ML-r²SCAN predicts that CrNiWCd (F-43m) has an estimated bandgap energy of 0.0 eV.